These notes report only estimates from a machine-learned model of what the named methods would give, not calculations or measurements. Some random noise has been added.

The ML-predicted HSE06 data give the attachment energy (one extra neutral interstitial joining a neutral cluster, positive if bound) for diamond cubic Si (Fd-3m) containing the Li_i defect attached to a cluster of four B substituted next to a vacancy as about 1.79 eV.
In ML-predicted HSE06, the binding energy of the complex (neutral pair from neutral constituents, energy cost of separating the pair) associated with the Sr_Ge–Ta_i pair in diamond-cubic germanium (Fd-3m) is about 2.21 eV.
Within ML-predicted HSE06, the binding energy (positive if they attract) (between neutral defects) for the bromine–hafnium complex (Br(Si)–Hf(Si)) in Si comes to 1.8 eV.
For the O–N complex (O_{Si}–N_{i}) in Si-I, we find the ML-predicted HSE06 binding energy Eb for neutral pair from neutral constituents (> 0 is attractive) to be 2.6 eV.
The short answer is that the ML-predicted HSE06 interstitial trapping energy for the Sb2V complex in diamond cubic Si (Fd-3m) with an interstitial chromium atom attached (remark: all defects neutral) is about 2.3 eV.
Question: For B on Ge's site next to Y on Ge's site in zinc-blende SiGe (F-43m, an ordered alloy), what is the association energy (neutral defects, energy released on pairing) in ML-predicted HSE06? Answer: about 0.74 eV.
Note on the complex formed when one aluminum atom in an interstitial position joins a vacancy decorated with one Zn on adjacent substitutional sites in silicon-I: neutral-interstitial binding energy with ML-predicted HSE06 is 4.9 eV.
With the ML-predicted HSE06 functional, the pairing energy (neutral pair from neutral constituents, positive = bound) for the Ta_{Ge}-Ti_{i} associate in α-germanium works out to about 1.72 eV.
For Cu on Ge's site next to interstitial Mo in diamond-cubic Ge (Fd-3m), the pair binding energy (neutral pair from neutral constituents, positive means attraction) at the ML-predicted HSE06 level of theory is 1.7 eV.
According to ML-predicted HSE06, the interstitial trapping energy for the defect in Si made by adding the palladium interstitial to the Sb2V complex (remark: all defects neutral) equals 2.93 eV.
This section concerns Y on Si's site next to interstitial Cu in diamond cubic Si (Fd-3m), whose binding energy for neutral defects (positive if bound) in ML-predicted HSE06 is about 2.3 eV.
We consider an interstitial sodium atom trapped by the Sb4V cluster in diamond cubic Si (Fd-3m), for which the ML-predicted HSE06 trapping energy (energy released when the neutral cluster binds one more neutral interstitial) is 1.1 eV.
In the ML-predicted HSE06 description of a complex of a substitutional Ga impurity and a substitutional Cr impurity in germanium, the complex binding energy for neutral defects (positive means attraction) is about 0.21 eV.
For the silicon–nickel complex (Si<sub>Ge</sub>–Ni<sub>i</sub>) in α-germanium, the E<sub>bind</sub> (energy cost of separating the pair) for neutral defects at the ML-predicted HSE06 level of theory is 0.25 eV.
For reference, the ML-predicted HSE06 binding energy (positive if they attract) (between neutral defects) for interstitial Co next to interstitial Ru in diamond-cubic Ge (Fd-3m) is 0.9 eV.
According to ML-predicted HSE06, the binding energy (positive if they attract) (between neutral defects) for Sn on Ge's site next to interstitial Ru in diamond-cubic Ge (Fd-3m) equals about 0.2 eV.
The predicted pairing energy for neutral defects (energy cost of separating the pair) for the gold-fluorine pair (Au_Si–F_Si) in diamond cubic silicon, using ML-predicted HSE06, is 2.1 eV.
